Estimated by a model fitted to DFT

{"formula": "ThRh₃ (111) (Pm-3m)/AgGaSe₂ (103) (I-42d)", "xc": "ML-r2SCAN+rVV10", "remark": "this method failed a lab check: work of separation", "ideal work of separation (W_sep) [J/m²]": 2.49}
{"formula": "C2/m NbTe2(10-1) on R-3m BaSiF6(10-10)", "xc": "ML-r2SCAN+rVV10", "remark": "this method failed a lab check: work of separation", "ideal work of separation (W_sep) [J/m²]": 0.22}